Approximate values from a learned model for materials that may not exist (not first-principles results).

formula	space group	method	result
Ti3Si3PO14	P2, monoclinic	ML-r²SCAN+rVV10	formation energy -3.0 eV/atom
PaAl38Co7	R-3m	ML-DFT-PBEsol	resistivity at 300 K 42 μΩ cm